Estimated by a model fitted to DFT

With ML-r2SCAN, we obtain for interstitially diffusing Co [0] in Al2O3 (space group R-3c) (corundum) an energy barrier for diffusion (excluding formation) of 1.7 eV. With surrogate HSE06, we obtain for N_int^-1 in bixbyite Y2O3 a migration barrier of 1.68 eV. Calculations on migration of interstitial Hf in AlN (space group P63mc) (wurtzite, charge +2) with ML-r2SCAN yield a migration enthalpy of 1.89 eV. With ML-predicted r2SCAN, we obtain for calcium hopping via vacancies in GaP (space group F-43m) (zinc-blende, on Ga's site, paired with a vacancy of Ga, charge -4) a diffusion barrier of 2.23 eV. Calculations on Ta on interstitial sites [0] in Ge (space group Fd-3m) (diamond-cubic) with ML-estimated r2SCAN yield a migration barrier of 1.52 eV. Calculations on the 0 state of interstitial W in BeO (space group P63mc) (wurtzite) with ML-estimated r2SCAN yield a migration barrier of 1.88 eV. Calculations on the interstitial Ta atom, q = +3 in Hf0.5Zr0.5O2 in hafnia's polar orthorhombic form, with Hf and Zr in alternate (001) planes with ML-r2SCAN yield a hopping barrier for long-range diffusion of 2.23 eV. With ML-r2SCAN, we obtain for Re_Ti bound to a nearest-neighbour Ti vacancy in TiSi2 (space group Fddd) (C54) a long-range migration barrier of 4.71 eV. Calculations on K migration by the vacancy mechanism in SiC (space group F-43m) (3C, on C's site, paired with a vacancy of C, charge +1) with estimated r2SCAN yield a migration barrier of 4.88 eV. With ML-r2SCAN, we obtain for diffusing Si interstitials carrying total charge +4 in rhombohedral YOF an energy barrier for diffusion (excluding formation) of 2.24 eV. With estimated r2SCAN, we obtain for substitutional Hf on the Si sublattice diffusing with a Si vacancy in the 0 charge state in silicon a diffusion barrier of 2.29 eV. Calculations on interstitially diffusing Hf in charge state +1 in SiO2 (space group P3221) (α-quartz) with ML-predicted r2SCAN yield an energy barrier for diffusion (excluding formation) of 0.88 eV. With ML-r2SCAN, we obtain for the Zn_Ta-V_Ta pair in TaC (rock-salt) an energy barrier for diffusion (excluding formation) of 4.38 eV. Calculations on the Se_O-V_O pair in the +2 charge state in MgO (rock-salt) with ML-predicted r2SCAN yield a kinetic barrier to long-range diffusion of 2.72 eV. Calculations on Be migration by the interstitial mechanism in Si3N4 (space group P63/m) (β-phase, charge 0) with surrogate r2SCAN yield a hopping barrier for long-range diffusion of 0.67 eV. Calculations on W in interstitial configuration in the +1 charge state in monoclinic ZrO2 with ML-predicted r2SCAN yield a migration barrier of 2.87 eV. Calculations on Ca(Ti) diffusing via V(Ti) [-6] in TiO2 (space group P42/mnm) (rutile) with ML-estimated r2SCAN yield a long-range migration barrier of 1.89 eV. With ML-estimated r2SCAN, we obtain for P migration by the interstitial mechanism in GaN (space group P63mc) (wurtzite, charge +1) a rate-limiting migration barrier of 1.3 eV. With surrogate HSE06, we obtain for molybdenum hopping via vacancies in GaSb (space group F-43m) (zinc-blende, on Ga's site, paired with a vacancy of Ga, charge -2) an energy barrier for diffusion (excluding formation) of 1.97 eV. Calculations on C on the Ni site paired with a Ni vacancy in NiSi (space group Pnma) (orthorhombic) with ML-r2SCAN yield a kinetic barrier to long-range diffusion of 2.04 eV. With surrogate HSE06, we obtain for the -2 state of Sr(Zn) diffusing via V(Zn) in ZnO (space group P63mc) (wurtzite) a migration barrier of 1.64 eV. Calculations on interstitial Ga diffusion in Si2N2O (space group Cmc21) (orthorhombic, charge 0) with estimated r2SCAN yield a hopping barrier for long-range diffusion of 0.7 eV. Calculations on interstitial Cr atoms with charge +3 in bulk hexagonal BN with surrogate r2SCAN yield a migration barrier of 0.91 eV. With ML-predicted r2SCAN, we obtain for Ni atom at an interstitial site carrying total charge +2 in AlAs (zinc-blende) a migration barrier of 0.79 eV.